Estimates, from a fitted model

ML-estimated formation enthalpy of Te0.98Se0.02 is -0.04 eV/atom at RT.
ML-estimated energy gap of Ge0.21Sn0.79Te is 0.43 eV at RT.
ML-estimated energy gap of In2Ca3P4 is 1.35 eV at RT.
ML-estimated highest zone-center phonon frequency of ZnAgS2O8 is 1200 cm⁻¹ at RT.